Machine-learning estimates for known or invented materials (not simulated directly):

ML-r2SCAN+rVV10 gives SrCa5Sc3Bi6 (space group No. 2) (remark: without LO-TO splitting) an ω_max(Γ) of 231 cm-1.

ML-r2SCAN predicts that Y2AuGaO5 (space group P31m) has a predicted bandgap energy of 2.1 eV.

ML-r2SCAN and r2SCAN+rVV10 gives MgMnGa4Se8 (space group No. 81) a high-frequency dielectric constant of 6.2.

ML-r2SCAN predicts that the (001) surface of LaRh2Ga2 (space group Fddd) has a work function φ of 3.3 eV.